Machine-learning estimates, not calculations

When a tetragonal Pr₂O₂Te(101)/monoclinic Gd₃BiO₃(001) junction is calculated with ML-predicted r2SCAN+rVV10, the work of separation W_sep is 1.98 J/m2.
When a cubic KMnF₃(100)/mullite-type Bi₂Al₄O₉(100) junction is calculated with ML-predicted r2SCAN+rVV10, the work of separation W_sep is 0.43 J/m2.
We ran ML-predicted r2SCAN+rVV10 on a cubic CoSi(110)/pyrochlore La₂Zr₂O₇(110) junction (remark: this method failed a lab check: work of separation) and found that its work of separation W_sep is 1.06 J/m2.
We ran ML-predicted r2SCAN+rVV10 on Pnma Fe3C(010) on P-4m2 HgCdTe2(100) [zincblende (110)] (remark: this method failed a lab check: work of separation) and found that its work of separation W_sep is 1.92 J/m2.
We ran ML-predicted r2SCAN+rVV10 on a cubic NdSe(100)/tetragonal BaSe₃(100) junction (remark: this method failed a lab check: work of separation) and found that its work of separation W_sep is 1.4 J/m2.
When an orthorhombic PdGe(101)/fcc Th(100) junction is calculated with ML-predicted r2SCAN+rVV10, the work of separation W_sep is 2.9 J/m2.
When a hexagonal Co(101̄1)/L12 ThRh₃(100) junction is calculated with ML-predicted r2SCAN+rVV10, the work of separation W_sep is 4.18 J/m2.
When a hexagonal Ti₅Si₃(0001)/rhombohedral YOF(0001) junction is calculated with ML-predicted r2SCAN+rVV10 (remark: this method failed a lab check: work of separation), the work of separation W_sep is 0.85 J/m2.
When Fm-3m YP(100) on P-3m1 SrMg2N2(10-11) is calculated with ML-predicted r2SCAN+rVV10 (remark: this method failed a lab check: work of separation), the work of separation W_sep is 0.71 J/m2.
When a tetragonal CuAl₂(110)/cubic BaMoO₃(111) junction is calculated with ML-predicted r2SCAN+rVV10, the work of separation W_sep is 2.43 J/m2.
We ran ML-predicted r2SCAN+rVV10 on a bcc W(110)/hexagonal ZnS(0001)B junction (remark: this method failed a lab check: work of separation) and found that its work of separation W_sep is 2.14 J/m2.
When a cubic ZrRu(100)/tetragonal Nb₄N₅(001) junction is calculated with ML-predicted r2SCAN+rVV10, the work of separation W_sep is 3.49 J/m2.
We ran ML-predicted r2SCAN+rVV10 on Pm-3m Ti3AlN(110) on Cmc21 Sr2Nb2O7(010) (remark: this method failed a lab check: work of separation) and found that its work of separation W_sep is 3.33 J/m2.
When an orthorhombic Ca₂Si(100)/cubic TiPtSn(110) junction is calculated with ML-predicted r2SCAN+rVV10, the work of separation W_sep is 1.61 J/m2.
We ran ML-predicted r2SCAN+rVV10 on a rhombohedral MgPdF₆(011̄2)/orthorhombic Si₂N₂O(100) junction and found that its work of separation W_sep is 2.51 J/m2.
When a tetragonal CdSiAs₂(110)/orthorhombic BiInO₃(100) junction is calculated with ML-predicted r2SCAN+rVV10, the work of separation W_sep is 1.39 J/m2.